# Estimates from a network trained on simulations for possibly hypothetical materials

Task: estimate the ML-r2SCAN result for Sm4La3S8 (C2/m).
Answer: localized surface plasmon resonance quality factor −ε_1/ε_2 at 633 nm 0.33

Task: estimate the ML-r2SCAN result for Rh3SnIn7CaBa2 (P4mm).
Answer: localized surface plasmon resonance quality factor −ε_1/ε_2 at 633 nm 0.32